Estimates from a network trained on simulations for materials that may not exist.

ML-HSE06 run on ordered Ga0.8Al0.2Sb (R3m), Mn at the Ga position (remark: further charges may be stable) finished: (0/1−) thermodynamic transition level below the conduction band edge = 0.91 eV
ML-r2SCAN run on Zr3Au4Zn2 (C2/m) finished: F_vib(50 K) = 21.8 meV/atom
ML-r2SCAN run on Pd2Cu2As (Cm) finished: longitudinal acoustic velocity = 4.32 km s⁻¹
ML-r2SCAN run on TiTaSi (Fddd) finished: cohesion energy = 6.47 eV/atom